# Values estimated by a neural network for known or invented materials (not first-principles results)

When a-GaGeSbTe (atomic ratio Ga:Ge:Sb:Te = 30:16:13:41) is calculated with ML-r2SCAN+rVV10 (remark: a learned potential made the glass), the Young modulus is 37.4 GPa.
When amorphous Al68Zr20La9Hf3 oxide is calculated with ML-r2SCAN+rVV10 (remark: a learned potential made the glass), the Young modulus is 137 GPa.
When amorphous La82W18 oxide is calculated with ML-r2SCAN+rVV10 (remark: a learned potential made the glass), the Young modulus is 73 GPa.
When a-In–Ga–Si–Mg–O (23.3 at.% In, 7.1 at.% Ga, 5.9 at.% Si, 3.2 at.% Mg and 60.6 at.% O) is calculated with ML-r2SCAN+rVV10 (remark: a learned potential made the glass), the Young modulus is 103 GPa.
We ran ML-r2SCAN+rVV10 on amorphous Nb44Ta33La23 oxide (remark: a learned potential made the glass) and found that its Young modulus is 76 GPa.
We ran ML-r2SCAN+rVV10 on a-In–Al–Zn–Sn–O (19.6 at.% In, 12.4 at.% Al, 4 at.% Zn, 4 at.% Sn and 60 at.% O) (remark: a learned potential made the glass) and found that its Young modulus is 118 GPa.
When amorphous In38Ga35Zn27 oxide is calculated with ML-r2SCAN+rVV10 (remark: a learned potential made the glass), the Young modulus is 104 GPa.
When a-Zn–Al–Sn–O (24.8 at.% Zn, 11.3 at.% Al, 7.4 at.% Sn and 56.5 at.% O) is calculated with ML-r2SCAN+rVV10 (remark: a learned potential made the glass), the Young modulus is 113 GPa.
We ran ML-DFT-r2SCAN on amorphous Co35Fe24B20Ta21 (remark: a learned potential made the glass; the modulus is about 15% above a fully relaxed glass's) and found that its Young modulus is 189 GPa.
We ran ML-DFT-r2SCAN on NiYB amorphous alloy (atomic ratio Ni:Y:B = 80:5:15) (remark: a learned potential made the glass; the modulus is about 15% above a fully relaxed glass's) and found that its Young modulus is 121 GPa.
When amorphous In57Sn19As13Zn11 oxide is calculated with ML-r2SCAN+rVV10 (remark: a learned potential made the glass), the Young modulus is 105 GPa.
We ran ML-r2SCAN+rVV10 on a-Ta–Pb–Al–O (22.5 at.% Ta, 8.2 at.% Pb, 2 at.% Al and 67.4 at.% O) (remark: a learned potential made the glass) and found that its Young modulus is 66 GPa.
We ran ML-r2SCAN+rVV10 on a-Al–Hf–Zr–O (13.9 at.% Al, 13.2 at.% Hf, 8.6 at.% Zr and 64.3 at.% O) (remark: a learned potential made the glass) and found that its Young modulus is 149 GPa.
When amorphous Zr58S42 oxynitride with 42% N is calculated with ML-r2SCAN+rVV10 (remark: a learned potential made the glass), the Young modulus is 110 GPa.
We ran ML-r2SCAN+rVV10 on amorphous Hf52Zr37Y11 oxide (remark: a learned potential made the glass) and found that its Young modulus is 142 GPa.
When a-AgGeTe (atomic ratio Ag:Ge:Te = 20:6:74) is calculated with ML-r2SCAN+rVV10 (remark: a learned potential made the glass), the Young modulus is 28.7 GPa.